Output of a DFT surrogate for materials that may not exist:

[ML-DFT (r2SCAN)] CaZrAs2Mg4 (Cm): vm = 3.45 km s⁻¹
[ML-DFT (r2SCAN)] cubic Al3 Nb3 O1 (Fd3̄m): vm = 4.83 km s⁻¹
[ML-DFT (r2SCAN)] orthorhombic Au2 Ca1 Pd1 (Cmme): vm = 1.89 km s⁻¹
[ML-DFT (r2SCAN)] tetragonal As1 Au1 Rh1 Y2 (P4/mmm): vm = 2.24 km s⁻¹